Machine-learning estimates, not calculations

{"compound": "monoclinic HfO2", "space_group": "P21/c", "system": "Cu–Ti defect pair (Cu_i–Ti_Hf)", "method": "ML-predicted HSE06", "remark": "shallow levels aren't counted", "ε(+1/0) − E_v [eV]": 3.34}